Estimated by a model fitted to DFT

Crystal, Functional, Remark, Work of separation [J/m²]
Pm-3m KMgF3(110) on F-43m GaP(110), surrogate r2SCAN+rVV10, -, 0.8
cubic VH2 (111)/cubic Co2MnSi (211), surrogate r2SCAN+rVV10, -, 2.9
rhombohedral NiS (11-20)/cubic ZrRu (100), surrogate r2SCAN+rVV10, -, 3.7
CuAu (101) on W2C (101), surrogate r2SCAN+rVV10, "this method has passed no lab check, and failed one on pairs that react", 3.2
tetragonal Sn (101)/hexagonal MoSe2 (0001), surrogate r2SCAN+rVV10, this method failed a lab check: work of separation, 0.4
cubic Pd3Sn (100)/tetragonal Mo2N (001), surrogate r2SCAN+rVV10, -, 3.4
hexagonal close-packed Lu (0001)/cubic ScB12 (111), surrogate r2SCAN+rVV10, -, 5.3
Os (0001) on IrO2 (110), surrogate r2SCAN+rVV10, "this method has passed no lab check, and failed one on pairs that react", 2.7
orthorhombic MoGe2 (001)/zircon GdVO4 (100), surrogate r2SCAN+rVV10, this method failed a lab check: work of separation, 1.3
orthorhombic Nb3B4 (001)/L12 PaIr3 (100), surrogate r2SCAN+rVV10, -, 5.1
hexagonal BaAg5 (11-21)/fluorite-type DyH2 (111), surrogate r2SCAN+rVV10, -, 1.4
I4/mcm Zr2Si(101) on Fm-3m CaO(100), surrogate r2SCAN+rVV10, this method failed a lab check: work of separation, 1.4
orthorhombic ScAlO3 (100)/quartz-type AlAsO4 (01-12), surrogate r2SCAN+rVV10, -, 1.8
hexagonal Hf (0001)/orthorhombic Y4C5 (010), surrogate r2SCAN+rVV10, -, 3.8
P-6m2 TaN(10-10) on Pm-3m LaCd(111), surrogate r2SCAN+rVV10, -, 2.1
cubic ScPd3 (100)/hcp Er (10-10), surrogate r2SCAN+rVV10, -, 3.9
P-6m2 ZrTe(10-11) on P-4m2 AlInAs2(100) [zincblende (110)], surrogate r2SCAN+rVV10, this method failed a lab check: work of separation, 1.6
Fm-3m Ni(110) on P-4m2 AlInAs2(112) [zincblende (110)], surrogate r2SCAN+rVV10, this method failed a lab check: work of separation, 3
Mg (0001) on CaO (001), surrogate r2SCAN+rVV10, this method failed a lab check: a work of adhesion's change between two substrates, 0.5
Im-3m Ta(110) on Fm-3m HgF2(100), surrogate r2SCAN+rVV10, this method failed a lab check: work of separation, 5
cubic ScAl3 (110)/ilmenite-type CaSnO3 (10-14), surrogate r2SCAN+rVV10, this method failed a lab check: work of separation, 2.4
Fd-3m ZnGa2O4(100) on P4/nmm LaOF(100), surrogate r2SCAN+rVV10, -, 1.5
tetragonal Mo2N (101)/cubic perovskite RbCaF3 (110), surrogate r2SCAN+rVV10, this method failed a lab check: work of separation, 1
Pnma FeB(110) on P63/mmc V2AlC(0001), surrogate r2SCAN+rVV10, -, 4.6